- Na2SiO3 [Pnma], (001) surface, from the bulk band edges: ML-r2SCAN ionization potential 5.0 eV